Formula	Space group	Case	Theory	Remark	Result
Im-3m Nb(110) on Fddd RuGa2(001)	-	-	ML-r2SCAN+rVV10 with HSE06 band edges	this method failed a lab check	hole barrier height -0.3 eV
RhPtInAl	P4mm	-	ML-DFT-r2SCAN	-	400–700 nm absorption cross section per volume of a sphere in water in the small-particle limit 22 μm²/μm³
Lu6Be3Si15N28	Pm	-	ML-DFT-r2SCAN	-	E_ZPE 102 meV per atom
Ca11Ir4O24	I41/a	-	ML-DFT-r2SCAN	-	spacing of the two lowest conduction bands in the spin channel of the CBM 0.0 eV
KBO2	R-3c	-	ML-r2SCAN + spin-orbit coupling	-	spin-splitting energy ΔE (VB) 0.0 meV
PdMg3	I4/mmm	-	ML-DFT-r2SCAN	-	plasmonic quality factor −ε_1/ε_2 at 633 nm 0.8
Sc4HfMg5	P4/mmm	-	ML-DFT-r2SCAN	-	electrical resistivity times electron mean free path (ρ·λ) for transport along the best axis 16 ×10⁻¹⁶ Ω m²
KCr3Se3	P63/m	-	ML-DFT-HSE06	-	estimated band gap including spin-orbit coupling 1.6 eV
Ag16Cu8Ge7IrO32	P1	-	ML-DFT-r2SCAN	-	average volume per atom 13 Å^3/atom
Zr3Sr4Al13	P4/mmm	-	ML-DFT-r2SCAN	-	density of states at the Fermi energy 0.40 per eV per atom
SrV4O9	P4/n	at 300 K	ML-DFT-r2SCAN	-	C_v-weighted anharmonic phonon linewidth as % of frequency 1.3
La3Ni2Zn4	P-1	-	ML-DFT-r2SCAN	-	ε_2^inter(3 eV) 10